ML-r2SCAN+rVV10 with HSE06 band edges predicts that a film of Cu (111) on BaF2 (111) (remark: this method failed a lab check) has a φBn of 3.4 eV. ML-r2SCAN+rVV10 with HSE06 band edges predicts that a film of LuS (100) on B6As (10-11) (remark: this method failed a lab check) has a φBn of 1.7 eV. ML-r2SCAN+rVV10 with HSE06 band edges gives P63/mmc Ti2GaC(0001) on I-42d SiO2(110) (remark: this method failed a lab check) a φBn of 2.4 eV. ML-r2SCAN+rVV10 with HSE06 band edges predicts that a film of HoMg (100) on MgO2H2 (0001) (remark: this method failed a lab check; 4f levels left out) has a φBn of 1.0 eV. ML-r2SCAN+rVV10 with HSE06 band edges predicts that a film of MgAu (110) on Bi2OS2 (001) (remark: this method failed a lab check) has a φBn of -0.5 eV. ML-r2SCAN+rVV10 with HSE06 band edges predicts that a film of Ti (10-10) on Pr2O2Te (101) (remark: this method failed a lab check; 4f levels left out) has a φBn of 0.4 eV. ML-r2SCAN+rVV10 with HSE06 band edges gives a film of NbP (001) on RbLuO2 (10-14), coincidence cell 3 (remark: this method failed a lab check) a φBn of 1.0 eV. ML-r2SCAN+rVV10 with HSE06 band edges gives a film of PtSi (100) on CaTa4O11 (11-20) (remark: this method failed a lab check) a φBn of 1.1 eV. ML-r2SCAN+rVV10 with HSE06 band edges gives Pmmn RuB2(110) on Amm2 BaTiO3(100) (remark: this method failed a lab check) a φBn of 0.3 eV. ML-r2SCAN+rVV10 with HSE06 band edges gives Fm-3m Rh(110) on I41/amd NbBO4(110) (remark: this method failed a lab check) a φBn of 0.8 eV. ML-r2SCAN+rVV10 with HSE06 band edges predicts that Fm-3m Th(111) on Fm-3m NaF(100) (remark: this method failed a lab check) has a φBn of 1.8 eV. ML-r2SCAN+rVV10 with HSE06 band edges predicts that Pnma ZrGe(001) on P63/mmc InSe(0001) (remark: this method failed a lab check) has a φBn of -0.2 eV. ML-r2SCAN+rVV10 with HSE06 band edges predicts that a film of Ni3Se2 (01-12) on hexagonal MoTe2 (0001) (remark: this method failed a lab check) has a φBn of 0.6 eV. ML-r2SCAN+rVV10 with HSE06 band edges predicts that Pm-3m PrMg(110) on P63mc BeO(0001)A (remark: this method failed a lab check; 4f levels left out) has a φBn of 4.3 eV. ML-r2SCAN+rVV10 with HSE06 band edges predicts that a film of YB12 (110) on SrS (100) (remark: this method failed a lab check) has a φBn of 1.0 eV. ML-r2SCAN+rVV10 with HSE06 band edges gives P63/mmc Mg(0001) on Fd-3m Ca2Ta2O7(110) (remark: this method failed a lab check) a φBn of 0.7 eV. ML-r2SCAN+rVV10 with HSE06 band edges predicts that a film of Tc (0001) on SrMoO4 (001) (remark: this method failed a lab check) has a φBn of 0.8 eV. ML-r2SCAN+rVV10 with HSE06 band edges gives a film of Cu3Au (111) on PbS (100) (remark: this method failed a lab check) a φBn of -0.2 eV. ML-r2SCAN+rVV10 with HSE06 band edges predicts that a film of VB2 (10-12) on Sb2TeSe2 (0001) (remark: this method failed a lab check) has a φBn of -0.2 eV. ML-r2SCAN+rVV10 with HSE06 band edges predicts that a film of Cu (100) on BaSrTi2O6 (100) [perovskite (110)] (remark: this method failed a lab check) has a φBn of 0.1 eV. ML-r2SCAN+rVV10 with HSE06 band edges predicts that a film of PrMg2 (111) on Bi2MgO6 (110) (remark: this method failed a lab check; 4f levels left out) has a φBn of -1.0 eV. ML-r2SCAN+rVV10 with HSE06 band edges predicts that Pm-3m ScPd3(110) on Fd-3m Ge(111) (remark: this method failed a lab check) has a φBn of 0.7 eV. ML-r2SCAN+rVV10 with HSE06 band edges gives Pm-3m YZn(110) on F-43m BeSe(110) (remark: this method failed a lab check) a φBn of 1.0 eV. ML-r2SCAN+rVV10 with HSE06 band edges predicts that a film of Ni3Sn4 (001) on GaSb (110) (remark: this method failed a lab check) has a φBn of 0.6 eV. ML-r2SCAN+rVV10 with HSE06 band edges gives a film of NbGa3 (112) on PoO2 (110) (remark: this method failed a lab check) a φBn of -0.1 eV. ML-r2SCAN+rVV10 with HSE06 band edges gives Fm-3m Pt(100) on F-43m AlSb(111)B, fit 2 (remark: this method failed a lab check) a φBn of 1.2 eV. ML-r2SCAN+rVV10 with HSE06 band edges gives a film of CuTe (001) on cubic C (110) (remark: this method failed a lab check) a φBn of 3.7 eV. ML-r2SCAN+rVV10 with HSE06 band edges gives a film of Ni2Si (100) on Ca2SnO4 (010) (remark: this method failed a lab check) a φBn of 1.3 eV. ML-r2SCAN+rVV10 with HSE06 band edges predicts that a film of ThN (100) on triclinic HfZrO4 (110) [baddeleyite (110)] (remark: this method failed a lab check) has a φBn of 0.7 eV. ML-r2SCAN+rVV10 with HSE06 band edges gives a film of hexagonal NbN (10-11) on Nb2O5 (100) (remark: this method failed a lab check) a φBn of 0.3 eV. ML-r2SCAN+rVV10 with HSE06 band edges predicts that a film of bcc W (110) on ZrCoBi (110) (remark: this method failed a lab check) has a φBn of 0.4 eV. ML-r2SCAN+rVV10 with HSE06 band edges predicts that I4/mmm TiAl3(001) on Fm-3m LiF(100) (remark: this method failed a lab check) has a φBn of 4.7 eV.